Estimates, from a fitted model

# ML-estimated elastic constant C44 [gigapascals]; ML-estimated formation enthalpy per atom [eV/atom]
GdSi2: 48, -0.61
Ag2Sn3TeS3: 18, -0.32
Rh3Pd: 150, 0.00
Y5As4: 35, -1.5
Ca2F9IrRb: 22, -3.1
I4/mmm NbSi2Ir2: 90, -0.69
Dy2Ti2O1.4S5.6: 38, -2.2
S0.01Cd0.99: 20, -0.03
P63/mmc RbMnCl3: 5.9, -1.9
Fm-3m Ba0.9Y0.1F2.34: 22, -4.1
Ti0.2Pd1.8: 100, -0.27
Pm-3m PbMg0.06Nb0.94O3: 56, -2.3
Cd2C: 39, 0.58
KI0.5F0.5: 7.5, -2.3
Al0.38Sn0.62: 24, -0.03
MnBi2O4: 28, -1.5
LiFeF4: 37, -2.8
HfS: 110, -1.6
TlCaF3: 22, -3.2
Se0.8Co0.2: 31, -0.27
Hf3AlN5: 140, -1.8
Im-3m SCl6: 3.8, -0.29
Mg2Si3NiO9: 90, -2.9
AlB2Te2Mo5Pb2: 53, -0.23